Surrogate-model predictions

Q: What does ML-DFT-r2SCAN give for interstitial N diffusion in Al2O3 in C2/m (θ-phase, q=+3)?
A: The migration barrier is 1.18 eV.

Task: estimate the surrogate DFT-HSE06 result for Mg on Hf's site next to a vacancy of Hf in HfZrO4 in Pc (an ordered alloy) (remark: shallow levels aren't counted).
Answer: transition level above valence band (-4/-6) 2.4 eV

Task: estimate the estimated DFT-HSE06 result for a complex of a Cu atom occupying a Ga lattice site and a Sc atom occupying a Ga lattice site (Cu_Ga–Sc_Ga) in GaN (remark: shallow levels aren't counted).
Answer: transition level above valence band (-1/-2) 1.73 eV

Task: estimate the ML-predicted DFT-HSE06 result for a complex of an Ag atom occupying an Al lattice site and a B atom occupying an Al lattice site (Ag_Al–B_Al) in AlN.
Answer: binding energy (positive if they attract) (Ag_Al(0) + B_Al(0) → Ag_Al–B_Al(0)) 0.64 eV